- C20H14CdN16S2 (space group No. 2): ML-r²SCAN+rVV10 hole mass 11.9 m_e
- 413 MAX phase AlTi4N3(0001)/cubic KHgF3(100) interface: ML-r²SCAN+rVV10 (remark: this method failed a lab check) work of separation 5.42 J/m²